Predictions of a model fitted to DFT for possibly hypothetical materials.

Crystal & Functional & Remark & VBO (first layer − the second layer) [eV] \\
\hline
β-Al0.25Ga1.75O3/β-Al0.5In0.5GaO3 on β-Ga2O3(010) & an ML model of a dielectric-dependent hybrid + SOC & this method failed a lab check & -0.19 \\